Sn(100) coating on scheelite-structured CaMoO$_4$(001) by ML-r²SCAN+rVV10 => interfacial separation 2.8 Å
Ir(111) coating on CrB-structured VB(111) by ML-r²SCAN+rVV10 => interfacial separation 1.7 Å
Ir(111) coating on W5Si3-structured Mo$_5$Si$_3$(101) by ML-r²SCAN+rVV10 => interfacial separation 1.8 Å
W(110) coating on Ti-terminated orthorhombic perovskite-structured CaTiO$_3$(010) by ML-r²SCAN+rVV10 => interfacial separation 1.6 Å
Hf(0001) coating on N-terminated ε-Fe2N-structured Ta$_2$N(11$\bar{2}$1) by ML-r²SCAN+rVV10 => interfacial separation 1.1 Å
V(110) on NiSi2(110) (fluorite structure) by ML-r²SCAN+rVV10 => interfacial separation 2.0 Å
Al3Sc(111) on BaO(001) (rock salt structure) by ML-r²SCAN+rVV10 => interfacial separation 2.5 Å
Ag(111) coating on S-terminated 211 MAX-structured Ti$_2$SC(0001) by ML-r²SCAN+rVV10 => interfacial separation 2.4 Å